formula  space group  functional  size of hydrostatic d [pC/N]
TaOH₃  P2₁2₁2₁, orthorhombic  ML-r2SCAN  0.0
Ga₄SrBeO₈  Imm2, orthorhombic  ML-r2SCAN  5.3
TaLaSrBaO₆  P2₁2₁2₁, orthorhombic  ML-r2SCAN  0.1
Be₃GeP₂S₁₀  Pm, monoclinic  ML-r2SCAN  2.1
Ba8Hf3Sn4IrO24  C2221  ML-r2SCAN  0.1
In₄As₂Se₃  P2₁, monoclinic  ML-r2SCAN+rVV10 and r2SCAN  1.0
Si2Ag3Ge3N3O7  P1  ML-r2SCAN  1.8
CaNi3O4  Ama2  ML-PBEsol+U  0.2
Ca₂TeO₅  C2, monoclinic  ML-r2SCAN  3.4
Zr₂Y₂NaKS₈  P222₁, orthorhombic  ML-r2SCAN and HSE06  0.1
ordered GaAs₀.₅P₁.₅  Pm, monoclinic  ML-r2SCAN  0.7
ordered AlSb₀.₅As₀.₅  P4̄m2, tetragonal  ML-r2SCAN+rVV10 and r2SCAN  0.0